Machine-learning estimates, not calculations

4H-SiC, silicon-vacancy-assisted migration of silicon-site strontium, charge state +2
functional: ML-DFT-r2SCAN
migration barrier: 4.8 eV